Compound, Space group, Theory, Result
CaRu₄Sb₁₂ skutterudite, -, "ML-r2SCAN, from the Fermi surface", mean intraband plasma frequency 1.8 eV
LiEu2Ga2Ni4Ge8, P4mm, ML-DFT (r2SCAN), ħω_p 3.3 eV
Ca6Y9Si8Ge6Ir6, P-3m1, ML-DFT (r2SCAN), plasma energy ħω_p (r2SCAN) 2.0 eV
La12CuSi5, Immm, ML-DFT (r2SCAN), ħω_p 1.5 eV